# Properties predicted by machine learning for known or invented materials (not first-principles results)

When the (11-20) surface of Ni3PdPt3 (space group R-3) is calculated with ML-r2SCAN meta-GGA, the adsorption energy of OH by r2SCAN is -0.35 eV.

When the (111) face of MgPtIn (space group No. 216) is calculated with an ML model of the study of adsorption in HSE06+D4 (starting from r²SCAN's structures), the adsorption energy of H by HSE06+D4 is -0.42 eV.

We ran ML-r2SCAN meta-GGA on the (112) face of FeNiCuB2 (space group No. 51) and found that its adsorption energy of H by r2SCAN is -0.53 eV.

We ran an ML model of the study of adsorption in HSE06+D4 (starting from r²SCAN's structures) on the (100) face of Y6SbP3S2 (space group No. 12) and found that its adsorption energy of N by HSE06+D4 is 0.12 eV.

When the (110) face of Ba4Ca3LaMg4Sn8 (space group No. 38) is calculated with ML-RPBE, the adsorption energy of N by RPBE is -0.29 eV.

We ran ML-r2SCAN meta-GGA on the (102) face of FeCoSi2 (space group No. 26) and found that its adsorption energy of F by r2SCAN is -1.28 eV.

We ran ML-RPBE on the (100) surface of BaSr4In5 (space group P4/mmm) and found that its adsorption energy of H by RPBE is -0.29 eV.

When the (11-1) surface of K3LaY2Te6 (space group C2/m) is calculated with ML-RPBE, the adsorption energy of O by RPBE is 0.71 eV.

We ran an ML model of the study of adsorption in HSE06 (starting from r²SCAN's structures) on the (011) surface of SbRhO3 (space group Cmcm) and found that its adsorption energy of S by HSE06 is -0.59 eV.

We ran an ML model of the study of adsorption in HSE06 (starting from r²SCAN's structures) on the (11-20) face of Gd3NiGaO7 (space group No. 173) and found that its adsorption energy of H2O by HSE06 is -1.15 eV.

We ran ML-RPBE on the (100) surface of Ti4VSn3 (space group P42) and found that its adsorption energy of OH by RPBE is -2.07 eV.

We ran an ML model of the study of adsorption in HSE06 (starting from r²SCAN's structures) on the (010) face of Sn5In (space group No. 65) and found that its adsorption energy of H by HSE06 is 0.44 eV.

We ran ML-RPBE on the (100) face of PdCu (space group No. 198) and found that its adsorption energy of CH3 by RPBE is 1.00 eV.

When the (001) face of La2Rh4In3 (space group No. 64) is calculated with ML-r2SCAN meta-GGA, the adsorption energy of H by r2SCAN is -0.74 eV.

When the (0001) face of niobium gallium carbide (space group No. 194) is calculated with ML-RPBE, the adsorption energy of N by RPBE is -2.18 eV.

We ran ML-r2SCAN meta-GGA on the (104) surface of TaMnCr3Fe3 (space group P4mm) and found that its adsorption energy of O by r2SCAN is -2.27 eV.

When the (01-14) surface of Ni2Pd3Au (space group P-3m1) is calculated with an ML model of the study of adsorption in HSE06 (starting from r²SCAN's structures), the adsorption energy of O by HSE06 is 0.89 eV.

We ran an ML model of the study of adsorption in HSE06+D4 (starting from r²SCAN's structures) on the (01-11) face of Sc3AsSeS (space group No. 156) and found that its adsorption energy of C by HSE06+D4 is 3.39 eV.

When the (0001) face of Ag4Pd2Pt (space group No. 166) is calculated with ML-BEEF-vdW, on RPBE's structures, the adsorption energy of H by BEEF-vdW is -0.02 eV.

When the (110) face of Pd2AlHf (space group No. 225) is calculated with ML-RPBE, the adsorption energy of O by RPBE is -1.96 eV.

We ran ML-RPBE on the (010) surface of Th2Cu2Si (space group Cmmm) and found that its adsorption energy of O by RPBE is -2.49 eV.

We ran ML-RPBE on the (110) face of MgNiSn2 (space group No. 63) and found that its adsorption energy of H by RPBE is -0.03 eV.

When the (100) face of CsAlSi3O8 (space group No. 2) is calculated with an ML model of the study of adsorption in HSE06 (starting from r²SCAN's structures), the adsorption energy of Cl by HSE06 is 0.42 eV.

We ran ML-RPBE on the (001) face of Ag2HgSiSe4 (space group No. 121) and found that its adsorption energy of C by RPBE is 4.69 eV.

We ran ML-r2SCAN meta-GGA on the (0001) face of Sn3Ti6N4 (space group No. 187) and found that its adsorption energy of NH3 by r2SCAN is -0.53 eV.

When the (11-20) surface of Ti2HfMo2 (space group R-3m) is calculated with ML-r2SCAN meta-GGA, the adsorption energy of Cl by r2SCAN is -2.82 eV.

When the (11-21) surface of Mg12Ga8Cu3SiIr12 (space group P-62m) is calculated with ML-RPBE, the adsorption energy of H by RPBE is -0.70 eV.

When the (101) face of MnFeSi (space group No. 62) is calculated with ML-RPBE, the adsorption energy of N by RPBE is -0.59 eV.

When the (010) face of Rb4Co4Pt4Ge3SiAs4 (space group No. 5) is calculated with ML-RPBE, the adsorption energy of CH3 by RPBE is 0.95 eV.

When the (010) surface of Cu2SnSeS2 (space group Cc) is calculated with ML-RPBE, the adsorption energy of C by RPBE is 4.12 eV.

We ran ML-r2SCAN meta-GGA on the (010) surface of Ca4AlSn4Ge3 (space group P2/c) and found that its adsorption energy of H by r2SCAN is -0.21 eV.

When the (121) face of Gd2Ni2Sn (space group No. 71) is calculated with an ML model of the study of adsorption in HSE06+D4 (starting from r²SCAN's structures), the adsorption energy of OH by HSE06+D4 is -1.82 eV.